# Neural-network predictions for possibly hypothetical materials (not first-principles results)

According to ML-RPBE, the (010) surface of Nd2Rh2Al [Cmce] has an adsorption energy of N by RPBE of -0.82 eV.

According to an ML model of the study of adsorption in HSE06+D4 (starting from r2SCAN's structures), the (130) surface of Ta3AlH [Cmcm] has an adsorption energy of H by HSE06+D4 of -1.18 eV.

According to ML-RPBE, the (001) facet of HfZr4Bi5 [I4/m] has an adsorption energy of H by RPBE of -0.28 eV.

At the ML-RPBE level, the (001) surface of Sc2NiSi3 [P21/m] shows an adsorption energy of OH by RPBE of -0.79 eV.